Properties predicted by machine learning for possibly hypothetical materials.

cubic FeS2(100) on a fluorite CaF2(110) substrate, coincidence cell 2 by ML-r²SCAN+rVV10 with HSE06 band edges -> VBM of the film relative to the substrate 2.89 eV
rhombohedral Ga7Te10(01-12) on a rock-salt NaI(110) substrate by ML-r²SCAN+rVV10 with HSE06 band edges -> VBM of the film relative to the substrate 1.56 eV
SiO2(001) [I-42d] on a hexagonal BaAgSb(10-10) substrate by ML-r²SCAN+rVV10 with HSE06 band edges -> VBM of the film relative to the substrate -5.49 eV
trigonal SiO2(10-10) on a SeO3(0001) [R-3c] substrate, coincidence cell 3 by ML-r²SCAN+rVV10 with HSE06 band edges -> VBM of the film relative to the substrate -0.30 eV